Machine-learning estimates, not calculations

ML-estimated HSE06 predicts that a N atom occupying an O site paired with a N atom at an interstitial site in monoclinic HfO2 has a fixed-charge binding energy for N_O(-1) + N_i(-1) → N_O–N_i(-2) of -0.09 eV. ML-predicted HSE06 predicts that F on C's site next to Ni on C's site in 4H-SiC has a neutral binding energy of 2.77 eV. estimated HSE06 gives the Y_Ga-H_i pair in hexagonal GaN a defect-pair binding energy for Y_Ga(0) + H_i(-1) → Y_Ga–H_i(-1) of 0.55 eV. ML-estimated HSE06 predicts that an extra Li atom between lattice sites paired with the Li_i defect at nearest-neighbour distance in germanium has a pair binding energy at total charge +2 of -0.24 eV.